Estimates for ideal, clean interfaces

A15 Nb₃Au(100)/hexagonal Ta₂GaC(0001) junction by surrogate r2SCAN+rVV10 => work of separation 5 J/m^2
rhombohedral PdCoO₂(011̄2)/fcc Co(110) junction by surrogate r2SCAN+rVV10 => work of separation 2.72 J/m^2
orthorhombic Fe₃Al₂Si₄(010)/cubic RbH(110) junction by surrogate r2SCAN+rVV10 (remark: this method failed a lab check: work of separation) => work of separation 0.94 J/m^2
hexagonal NbN(101̄1)/tetragonal TlInTe₂(110) junction by surrogate r2SCAN+rVV10 (remark: this method failed a lab check: work of separation) => work of separation 2.24 J/m^2
perovskite GdScO₃(100)/orthorhombic AlGaN₂(100) [wurtzite (11-20)] junction by surrogate r2SCAN+rVV10 => work of separation 2.35 J/m^2
B2 HoMg(100)/cubic C(100) junction by surrogate r2SCAN+rVV10 (remark: this method failed a lab check: work of separation) => work of separation 4.93 J/m^2
trigonal SrGeTeO₆(112̄2)/rhombohedral RbLaS₂(0001) junction by surrogate r2SCAN+rVV10 => work of separation 0.34 J/m^2
Pu2C3-type Y₂C₃(110)/tetragonal Nb₅Se₄(110) junction by surrogate r2SCAN+rVV10 => work of separation 1.73 J/m^2
Fe(110)/fluorite-type CdF₂(111) stack by surrogate r2SCAN+rVV10 (remark: this method failed a lab check: a work of adhesion's change between two substrates) => work of separation 1.24 J/m^2
cubic Fe(111)/cubic Rb₂TeCl₆(111) junction by surrogate r2SCAN+rVV10 (remark: this method failed a lab check: work of separation) => work of separation 0.99 J/m^2
tetragonal WB(001)/tetragonal Zr₉S₂(001) junction by surrogate r2SCAN+rVV10 => work of separation 4.07 J/m^2
cubic ZrO₂(111)/rhombohedral RbHoO₂(0001) junction by surrogate r2SCAN+rVV10 => work of separation 0.27 J/m^2